Surrogate-model predictions

Compound, Theory, W_sep [J m-2]
Fd-3m MgIn2S4(100) on Fm-3m Ar(100), surrogate r2SCAN+rVV10, 0.14